{"compound": "CuSn(PO4)2", "space_group": "P21/m", "method": "ML-HSE06 hybrid DFT", "optical dielectric constant": 2.91}
{"compound": "AgZnPSe4", "space_group": "Cm", "method": "ML-HSE06 hybrid DFT", "optical dielectric constant": 6.39}
{"compound": "barium superoxide (Ba(O2)2)", "space_group": "P21/c", "method": "ML-r2SCAN and HSE06", "optical dielectric constant": 2.75}
{"compound": "Cs3Rb7Li2Br12", "space_group": "R3m", "method": "ML-r2SCAN meta-GGA", "electronic dielectric permittivity εel (r2SCAN meta-GGA)": 2.44}